Formula & Symmetry & Theory & Formation energy [eV per atom] \\
\hline
Sr3Mg15Sc3AlNi9 & P3 & ML-r2SCAN & -0.12 \\
Ra5Hg3Sb & Cmmm & ML-r2SCAN+rVV10 & -0.61 \\